ML estimates for possibly hypothetical materials:

Crystal	Functional	Remark	Predicted electronic band gap taking tail states into account [eV]
Si33Ta3.7O39.9N23.4 glass	ML-DFT-HSE06	a learned potential made the glass	3.43